# Learned estimates of DFT results for materials that may not exist

According to ML-HSE, Co1 Nb1 O6 Pb2 (P2_1/m) has a predicted E_gap of 2.43 eV.

At the ML-r²SCAN level, the neutral Gd vacancy (VGd) in Gd3 La1 O6 (Ia-3) (under gadolinium-rich conditions) shows an E_f of 13.33 eV.

At the ML-r²SCAN+rVV10 with HSE06 band edges level, Ti(0001) on ZnWO4(010) (wolframite structure) shows an n-type SBH of 0.49 eV.

At the ML-r²SCAN+rVV10 level, Ac3 H7 N11 O2 (Cc) shows a predicted E_gap of 1.45 eV.

According to ML-r²SCAN, the (210) surface of MgHfBi (P4/nmm) has a work function φ of 3.87 eV.

At the ML-r²SCAN level, GaMn on amorphous SiO2 (remark: a learned potential made the glass; this method failed a lab check) shows an effective work function of 4.30 eV.

At the ML-r²SCAN level, C1 Te1 Tm1 (Pnma) (remark: 4f levels left out) shows a predicted E_gap of 0.14 eV.

At the ML-r²SCAN level, a (013)-oriented As1 K1 O1 Sn1 surface (I2_12_12_1) shows a surface energy of 0.43 J/m².

At the ML-r²SCAN with HSE06 band edges level, the P self-interstitial (P_i) in As3 Ga4 P1 (P-43m) (in the growth regime where the defect forms most readily) (remark: further charges may be stable) shows a defect formation energy at mid-gap of 3.48 eV.

At the ML-HSE level, La on the Ba site (LaBa) in Ag1 Ba1 La1 Se3 (Cmcm) (remark: further charges may be stable) shows a (+/0) CTL above the VBM of 2.18 eV.

At the ML-r²SCAN+rVV10 with HSE06 band edges level, Ga(010) on HfO2(001) (tetragonal zirconia structure) shows an n-type SBH of 1.64 eV.

According to ML-r²SCAN, CuZn2Al3O8 (P213) has a bulk modulus B_0 of 199 GPa.